Machine-learning estimates for possibly hypothetical materials:

formula; symmetry; system; functional; remark; result
Zn(10-10)/single-layer MoSe2; -; -; ML-r2SCAN+rVV10 with HSE06 band edges; this method failed a lab check; electron barrier 0.71 eV
Ti3MoP6O24; P3m1; -; ML-r2SCAN+U+rVV10; -; bulk modulus 71 GPa
Al3Zn8La3; C2/m; -; ML-r²SCAN; -; formation energy -0.40 eV per atom
BiGaPt2Zr2; I-42d; V_Bi center; ML-DD-RSH-CAM; further charges may be stable; transition level above valence band (0/-1) 0.67 eV